# Estimates from a network trained on simulations for materials that may not exist (not simulated directly)

KRbAs2P2H2O12 (space group P2_1/c) was studied in ML-DFT-r2SCAN (remark: without LO-TO splitting), where its maximum zone-center phonon frequency (no LO-TO splitting) equals 2925 cm^-1. Within ML-r2SCAN+U, CaAsCl3F3 (space group Pnnm) (remark: without LO-TO splitting) is found to have a maximum zone-center phonon frequency (no LO-TO splitting) of 585 cm^-1. Within ML-DFT-r2SCAN, Rb2GeS3 (space group C2/m) (remark: without LO-TO splitting) is found to have a maximum zone-center phonon frequency (no LO-TO splitting) of 439 cm^-1. Mg4Zn6CdTe8Se3 (space group R-3m) was studied in ML-r2SCAN+rVV10 (remark: without LO-TO splitting), where its maximum zone-center phonon frequency (no LO-TO splitting) equals 286 cm^-1. Within ML-DFT-r2SCAN, Rb2LiLa(BO3)2 (space group Pbcm) (remark: without LO-TO splitting) is found to have a maximum zone-center phonon frequency (no LO-TO splitting) of 1359 cm^-1. Within ML-DFT-r2SCAN, Mg2SnP2 (space group R-3c) (remark: without LO-TO splitting) is found to have a maximum zone-center phonon frequency (no LO-TO splitting) of 321 cm^-1. CaC(BO3)2 (space group Pmn2_1) was studied in ML-DFT-HSE06 (remark: without LO-TO splitting), where its maximum zone-center phonon frequency (no LO-TO splitting) equals 1770 cm^-1. Within ML-DFT-r2SCAN, Sc2TaGa (space group Fm-3m) (remark: without LO-TO splitting) is found to have a maximum zone-center phonon frequency (no LO-TO splitting) of 236 cm^-1. Within ML-DFT-r2SCAN, Tb2AlAgS5 (space group P3) (remark: without LO-TO splitting) is found to have a maximum zone-center phonon frequency (no LO-TO splitting) of 475 cm^-1. Within ML-DFT-r2SCAN, BaAg2S2 (space group P-3m1) (remark: without LO-TO splitting) is found to have a maximum zone-center phonon frequency (no LO-TO splitting) of 237 cm^-1. Within ML-r2SCANh, InGaO3 (space group R3c) (remark: without LO-TO splitting) is found to have a maximum zone-center phonon frequency (no LO-TO splitting) of 679 cm^-1. Within ML-r2SCAN+rVV10, Ca2LaZr2Ag2Bi (space group P-1) (remark: without LO-TO splitting) is found to have a maximum zone-center phonon frequency (no LO-TO splitting) of 197 cm^-1. SmCu3Mn4O12 (space group Im-3) was studied in ML-r2SCAN+U (remark: without LO-TO splitting), where its maximum zone-center phonon frequency (no LO-TO splitting) equals 614 cm^-1. Within ML-r2SCAN+rVV10, CuMnRhO4 (space group Imma) (remark: without LO-TO splitting) is found to have a maximum zone-center phonon frequency (no LO-TO splitting) of 624 cm^-1. Co3MgTe4 (space group P-43m) was studied in ML-DFT-r2SCAN (remark: without LO-TO splitting), where its maximum zone-center phonon frequency (no LO-TO splitting) equals 263 cm^-1. LiVOsSi (space group F-43m) was studied in ML-r2SCAN+rVV10 (remark: without LO-TO splitting), where its maximum zone-center phonon frequency (no LO-TO splitting) equals 448 cm^-1. Within ML-PBEsol+U, Rb2ZnZr3O2F12 (space group Imm2) (remark: without LO-TO splitting) is found to have a maximum zone-center phonon frequency (no LO-TO splitting) of 799 cm^-1. PbSbO(BO3) (space group Pnma) was studied in ML-DFT-r2SCAN (remark: without LO-TO splitting), where its maximum zone-center phonon frequency (no LO-TO splitting) equals 1304 cm^-1. Within ML-DFT-r2SCAN, BaLa2MnS5 (space group I4/mcm) (remark: without LO-TO splitting) is found to have a maximum zone-center phonon frequency (no LO-TO splitting) of 378 cm^-1. Tb2Se4O11 (space group C2/c) was studied in ML-DFT-r2SCAN (remark: without LO-TO splitting), where its maximum zone-center phonon frequency (no LO-TO splitting) equals 900 cm^-1. Within ML-PBEsol+U, TaNbIr6O12 (space group C222_1) (remark: without LO-TO splitting) is found to have a maximum zone-center phonon frequency (no LO-TO splitting) of 759 cm^-1. Cs2LaPrS4 (space group P1) was studied in ML-r2SCAN+rVV10 (remark: without LO-TO splitting), where its maximum zone-center phonon frequency (no LO-TO splitting) equals 267 cm^-1. Al2Te3 (space group P1) was studied in ML-r2SCAN+rVV10 (remark: without LO-TO splitting), where its maximum zone-center phonon frequency (no LO-TO splitting) equals 363 cm^-1. Within ML-DFT-r2SCAN, Rb3MgH5 (space group I4/mcm) (remark: without LO-TO splitting) is found to have a maximum zone-center phonon frequency (no LO-TO splitting) of 1373 cm^-1. Within ML-PBE0, monoclinic Sm2MoO6 (remark: without LO-TO splitting) is found to have a maximum zone-center phonon frequency (no LO-TO splitting) of 901 cm^-1. Within ML-r2SCAN+U, LuMn2Ag2F13 (space group C2/c) (remark: without LO-TO splitting) is found to have a maximum zone-center phonon frequency (no LO-TO splitting) of 646 cm^-1. Ag5MgSbO6 (space group P-31c) was studied in ML-DFT-r2SCAN (remark: without LO-TO splitting), where its maximum zone-center phonon frequency (no LO-TO splitting) equals 646 cm^-1. Within ML-r2SCAN+rVV10, AgHg2CdInTeS4 (space group C2221) (remark: without LO-TO splitting) is found to have a maximum zone-center phonon frequency (no LO-TO splitting) of 310 cm^-1. TlCu3O2 (space group P-1) was studied in ML-r2SCAN+U (remark: without LO-TO splitting), where its maximum zone-center phonon frequency (no LO-TO splitting) equals 630 cm^-1. Within ML-r2SCAN+rVV10, Ni6SnSb (space group P4/mmm) (remark: without LO-TO splitting) is found to have a maximum zone-center phonon frequency (no LO-TO splitting) of 282 cm^-1. Within ML-DFT-r2SCAN, ThAsO3 (space group P2_1/c) (remark: without LO-TO splitting) is found to have a maximum zone-center phonon frequency (no LO-TO splitting) of 736 cm^-1. Within ML-r2SCAN+U, LiCoVO4 (space group C2/c) (remark: without LO-TO splitting) is found to have a maximum zone-center phonon frequency (no LO-TO splitting) of 859 cm^-1.